Estimates, from a fitted model

For each compound: ML-estimated bulk modulus B [GPa]; ML-estimated rigidity modulus [GPa]
Ag₄BaF₂₀Fe₂Si₂, 50.0 18.1
BaBi₂S₄, 31.0 18.5
cubic Ge₃Te₂Au [I4₁32], 46.6 21.2
Na₂PtCl₆, 17.4 8.0
tetragonal MnInO₂I [I4/mmm], 55 24.0
ZrZnCo₂, 156 71
KYb₃BrCl₉, 23.5 11.4
Si₂HfZr₀.₉Co₄Ta₀.₁, 194 96
MnCo₀.₃Fe₁.₇O₄, 163 57
SrB₂Cl₈, 16.0 7.0
MgTeO4, 154 89
SnBiO2Br, 54 26.0
Cu₁₁P₆O₂₆, 65 41.6
rhombohedral K₂Sr(CO₃)₂ [R3̄m], 41.1 18.9
Hf₂Pd₂GaP, 166 66
EuS₂, 68 33.1
CoZr(OH)6, 69 34.4
Rb₃Tl₂Br₉, 12.5 5.5
Sr₂BaF₆, 63 30.4
Cu2IrO4, 176 41.5
CaMn₂GeAs₄, 52 28.9
EuCoH₅ClO₅, 47.6 22.2
KGaS₂, 31.5 14.3
CuGe, 102 45.8
Cr3AuN, 193 102
Ge₀.₂₆Si₀.₇₄O₂, 44.3 39.2
Cr₀.₉Fe₀.₁, 184 110
Ge(Mo₃Se₄)₂, 55 24.2
GeTeO4, 40.0 27.0
V6.95Nb0.05Ge, 175 78
Sb₂Zn₂O₇, 172 79
Re₃P₇, 212 144